Machine-learning estimates, not calculations

Crystal & Symmetry & System & Functional & Reaction energy gain for Lu_Hf(-1) + N_O(-1) → Lu_Hf–N_O(-2) [eV] \\
\hline
monoclinic HfO2 & P21/c & lutetium on the hafnium site paired with a nitrogen atom occupying an oxygen site & surrogate HSE06 & -0.42 \\